- Ru12In3Nb8Mg (space group Cmcm, orthorhombic): ML-DFT-r2SCAN degree of spin polarization of the current 13 %
- As16H19NbO3 (space group P-1): ML-r2SCAN+rVV10 shifted to the HSE06 gap ideal solar cell efficiency η (thickness L = 0.5 μm, direct absorption) 20 %
- C14H7AgO8 (space group P-1, triclinic): ML-r2SCAN+rVV10 ΔE(VB1–VB2) 0.09 eV
- NiNaPS4 (space group P42/mnm, tetragonal): ML-r2SCAN+rVV10 and r2SCAN h⁺ polaron binding energy 85 meV